These calculated values have been blurred a little, so none is exact.

Property: ΔEc (ZrSe3 relative to WSi2N4); system: ZrSe3 on WSi2N4; approximate r2SCAN+rVV10 with HSE06 band edges value: -1.62 eV.
This section concerns arsenene on In2Se3-oct (remark: this method failed a lab check: barrier for holes), whose ΔEv (In2Se3-oct relative to arsenene) in approximate r2SCAN+rVV10 with HSE06 band edges is -0.93 eV.
In this work, the metastable (3+/2+) thermodynamic transition level above the valence band edge for the F–Si complex (F_i–Si_C) in 4H-silicon carbide at the approximate DFT (r2SCAN) level is about -0.24 eV.
If approximate DFT (r2SCAN) is used for Hf on Si's site next to a vacancy of Si in alpha-quartz SiO2 (P3221) (remark: Hf_Si–v_Si can rearrange into a lower defect), the resulting pairing energy for (Hf_Si–V_Si)^{0} from Hf_Si^{0} + V_Si^{0} (positive = bound) is about 2.82 eV.
